Estimated by a model fitted to DFT

monoclinic hafnium oxide, pair made of an iron atom occupying a hafnium lattice site and a scandium atom occupying a hafnium lattice site
functional: estimated HSE06
binding energy Eb for (Fe_Hf-Sc_Hf)•• from Fe_Hf• + Sc_Hf• (positive if bound): 0.17 eV

low quartz (silica), pair made of a silver atom occupying a silicon lattice site and an arsenic atom occupying a silicon lattice site
functional: surrogate HSE06
binding energy Eb for (Ag_Si-As_Si)• from Ag_Si× + As_Si• (positive if bound): 0.8 eV

zinc-blende GaAs (F-43m), O on As's site next to interstitial F
functional: estimated HSE06
binding energy Eb for EF at the CBM (positive if bound): 0.58 eV

β-gallium oxide, pair made of an iron atom occupying a gallium lattice site and cobalt in an interstitial position
functional: surrogate HSE06
binding energy Eb for EF at midgap (positive if bound): 0.11 eV

cubic indium oxide, pair made of an aluminum atom occupying an indium lattice site and a sulfur atom occupying an oxygen lattice site
functional: ML-HSE06
remark: shallow levels aren't counted
(0/2+) level relative to the valence band maximum: 1.75 eV

zircon-type hafnium silicate, pair made of a strontium atom occupying a silicon lattice site and a vacancy on the silicon sublattice
functional: ML-estimated HSE06
binding energy Eb for (Sr_Si-V_Si)′′ from Sr_Si′′ + V_Si× (positive if bound): 1.97 eV

4H-silicon carbide (P6_3mc, hexagonal), pair made of a chlorine atom occupying a carbon lattice site and nitrogen in an interstitial position
functional: surrogate HSE06
binding energy Eb for (Cl_C-N_i)•• from Cl_C•• + N_i× (positive if bound): 2 eV

α-beryllium oxide, pair made of a germanium atom occupying a beryllium lattice site and a titanium atom occupying a beryllium lattice site
functional: estimated HSE06
remark: shallow levels aren't counted
(2-/0) level's depth below the conduction band minimum: 1.82 eV

rutile TiO2 (P42/mnm), P on O's site next to interstitial Na
functional: ML-HSE06
binding energy Eb for neutral defects (positive if bound): 1.69 eV

m-zirconia, pair made of a strontium atom occupying a zirconium lattice site and a vacancy on the zirconium sublattice
functional: ML-estimated HSE06
binding energy Eb for (Sr_Zr-V_Zr)′′ from Sr_Zr′′ + V_Zr× (positive if bound): 1.11 eV

rutile GeO2 (P42/mnm), C on O's site next to Ga on Ge's site
functional: ML-predicted HSE06
binding energy Eb for (C_O-Ga_Ge)′′′ from C_O′′ + Ga_Ge′ (positive if bound): -1.08 eV

wurtzite gallium nitride (P6_3mc, hexagonal), pair made of a potassium atom occupying a gallium lattice site and interstitial nitrogen
functional: ML-predicted HSE06
remark: shallow levels aren't counted
(2-/-) level relative to the valence band maximum: 3.18 eV

corundum (alumina), pair made of a fluorine atom occupying an oxygen lattice site and interstitial aluminum
functional: ML-HSE06
remark: shallow levels aren't counted
(2-/0) level relative to the valence band maximum: 7.73 eV

zinc-blende indium phosphide, carbon interstitial migration, -2 charge state
functional: surrogate r²SCAN
migration barrier: 1.24 eV

alpha-germanium, pair made of substitutional nitrogen and cobalt in an interstitial position
functional: ML-predicted HSE06
binding energy Eb for (N_Ge-Co_i)× from N_Ge′ + Co_i• (positive if bound): 1.14 eV

InGaZnO4 (P2/m), Ge on In's site next to S on O's site, an ordered alloy
functional: surrogate HSE06
binding energy Eb for neutral defects (positive if bound): 0.12 eV

tetragonal strontium titanate (I4/mcm, tetragonal), pair made of an aluminum atom occupying a strontium lattice site and a beryllium atom occupying a strontium lattice site
functional: ML-predicted HSE06
binding energy Eb for (Al_Sr-Be_Sr)′ from Al_Sr× + Be_Sr′ (positive if bound): 0.09 eV

hexagonal lanthanum oxide, pair made of a fluorine atom occupying an oxygen lattice site and a zirconium atom occupying a lanthanum lattice site
functional: ML-HSE06
binding energy Eb for (F_O-Zr_La)•• from F_O• + Zr_La• (positive if bound): 0.17 eV

Nb (Im-3m), B migration by the vacancy mechanism, bcc, on Nb's site, paired with a vacancy of Nb
functional: ML-predicted r²SCAN
migration barrier: 1.16 eV

ordered Hf0.5Zr0.5O2 (Pc, monoclinic), pair made of a vacancy on the hafnium sublattice and fluorine in an interstitial position, alloy in an ordered configuration
functional: ML-predicted HSE06
remark: shallow levels aren't counted
(3-/-) level relative to the valence band maximum: 1.97 eV

diamond cubic silicon, pair made of substitutional arsenic and iron in an interstitial position
functional: ML-estimated HSE06
remark: shallow levels aren't counted
(0/+) level's depth below the conduction band minimum: 0.09 eV

zinc-blende aluminum arsenide, pair made of a silicon atom occupying an aluminum lattice site and cobalt in an interstitial position
functional: ML-estimated HSE06
remark: shallow levels aren't counted
(+/2+) level relative to the valence band maximum: 1.49 eV

sinoite (disilicon dinitride oxide), pair made of a carbon atom occupying an oxygen lattice site and beryllium in an interstitial position
functional: ML-predicted HSE06
remark: shallow levels aren't counted
(2-/0) level relative to the valence band maximum: 5.58 eV

wurtzite aluminum nitride, pair made of an iron atom occupying an aluminum lattice site and a lithium atom occupying an aluminum lattice site
functional: ML-HSE06
binding energy Eb for EF at the CBM (positive if bound): -1.01 eV

ZnTe (F-43m), Ga on Te's site next to S on Te's site
functional: surrogate HSE06
remark: shallow levels aren't counted
(0/+) level relative to the valence band maximum: 0.26 eV

2H-tungsten disulfide, pair made of a fluorine atom occupying a sulfur lattice site and a rhenium atom occupying a tungsten lattice site
functional: ML-HSE06
binding energy Eb for (F_S-Re_W)× from F_S× + Re_W× (positive if bound): 0.57 eV

bixbyite scandium oxide, migration of the B_Sc–V_Sc pair, -3 charge state
functional: ML-estimated r²SCAN
migration barrier: 2.26 eV

rhombohedral yttrium oxyfluoride, manganese interstitial migration, +3 charge state
functional: ML-estimated r²SCAN
migration barrier: 1.93 eV

WSe2 (P63/mmc), Ta migration by the interstitial mechanism, bulk 2H, charge -1
functional: estimated r²SCAN
migration barrier: 1.78 eV

diamond-cubic carbon, zinc interstitial migration, neutral
functional: ML-HSE06
migration barrier: 2.4 eV

beta-silicon nitride, pair made of an indium atom occupying a silicon lattice site and a strontium atom occupying a silicon lattice site
functional: ML-HSE06
binding energy Eb for (In_Si-Sr_Si)• from In_Si× + Sr_Si• (positive if bound): 0.8 eV

fcc rhodium, migration of the S_Rh–V_Rh pair
functional: ML-estimated r²SCAN
migration barrier: 1.2 eV